Surrogate-model predictions (not calculations):

We ran ML-r2SCAN+rVV10 with HSE06 band edges on I4/mcm Co2B(101) on Pnma LaAsTe(001) (remark: this method failed a lab check) and found that its barrier height ΦBn is 0.1 eV.